Surrogate-model predictions

Within estimated HSE06, the Al-P pair (Al_{Hf}–P_{O}) in monoclinic hafnium oxide is found to have an E_bind for Al_{Hf}′ + P_{O}^{•••••••} → (Al_{Hf}-P_{O})^{••••••} (isolated defects minus complex) of 3.74 eV.

Within ML-HSE06, the Mn-Ta pair (Mn_{Al}–Ta_{Al}) in theta-alumina is found to have an E_bind for Mn_{Al}′ + Ta_{Al}^{••} → (Mn_{Al}-Ta_{Al})^{•} (isolated defects minus complex) of 1.35 eV.

Within ML-predicted HSE06, Sn on Ge's site next to interstitial Li in zinc-blende SiGe (space group F-43m) (an ordered alloy) is found to have an E_bind for neutral pair from neutral constituents (isolated defects minus complex) of 0.09 eV.

Within surrogate HSE06, Ti on Al's site next to interstitial C in wurtzite AlN (space group P63mc) is found to have an E_bind for Ti_{Al}^{•} + C_{i}^{••} → (Ti_{Al}-C_{i})^{•••} (isolated defects minus complex) of -0.94 eV.

The O-H pair (O_{S}–H_{i}) in zinc-blende ZnS (space group F-43m) was studied in ML-predicted HSE06, where its E_bind for Fermi level in the middle of the gap (isolated defects minus complex) equals 0.9 eV.

Within ML-estimated HSE06, the Be-Zn pair (Be_{In}–Zn_{In}) in bixbyite indium oxide is found to have an E_bind for neutral pair from neutral constituents (isolated defects minus complex) of 1.09 eV.

The Ti-Be pair (Ti_{Zn}–Be_{i}) in zinc telluride was studied in estimated HSE06, where its E_bind for neutral pair from neutral constituents (isolated defects minus complex) equals 0.36 eV.

The Sb-H pair (Sb_{Zr}–H_{i}) in monoclinic zirconia (space group P21/c) was studied in surrogate HSE06, where its E_bind for Fermi level at the conduction band minimum (isolated defects minus complex) equals 0.04 eV.

The O-Si pair (O_{P}–Si_{P}) in gallium phosphide was studied in estimated HSE06, where its E_bind for O_{P}^{•} + Si_{P}′ → (O_{P}-Si_{P})^{×} (isolated defects minus complex) equals 0.54 eV.

Within ML-HSE06, Na on Ga's site next to Ti on Ga's site in beta-Ga2O3 (space group C2/m) is found to have an E_bind for Na_{Ga}^{×} + Ti_{Ga}^{•} → (Na_{Ga}-Ti_{Ga})^{•} (isolated defects minus complex) of 0.48 eV.

The Li-Zn pair (Li_{Mg}–Zn_{Mg}) in magnesium oxide was studied in ML-estimated HSE06, where its E_bind for Fermi level in the middle of the gap (isolated defects minus complex) equals 0.07 eV.

Within estimated HSE06, the Al-Cu pair (Al_{Y}–Cu_{Y}) in cubic yttrium oxide (space group Ia-3) is found to have an E_bind for Al_{Y}^{×} + Cu_{Y}^{×} → (Al_{Y}-Cu_{Y})^{×} (isolated defects minus complex) of 0.94 eV.

Within ML-estimated HSE06, the Ge-In pair (Ge_{In}–In_{Zn}) in monoclinic IGZO (space group P2/m) (alloy in an ordered configuration) is found to have an E_bind for Ge_{In}^{•} + In_{Zn}^{•} → (Ge_{In}-In_{Zn})^{••} (isolated defects minus complex) of -0.26 eV.

Within ML-estimated HSE06, As on Si's site next to Te on N's site in beta-Si3N4 (space group P63/m) is found to have an E_bind for Fermi level at the valence band maximum (isolated defects minus complex) of -0.65 eV.

Pd on Si's site next to a vacancy of Si in diamond cubic Si (space group Fd-3m) was studied in surrogate HSE06, where its E_bind for Pd_{Si}^{×} + V_{Si}′ → (Pd_{Si}-V_{Si})′ (isolated defects minus complex) equals 3.07 eV.

Within surrogate HSE06, Si on C's site next to interstitial vanadium (V, which isn't a vacancy) in 4H-SiC (space group P63mc) is found to have an E_bind for neutral pair from neutral constituents (isolated defects minus complex) of 0.64 eV.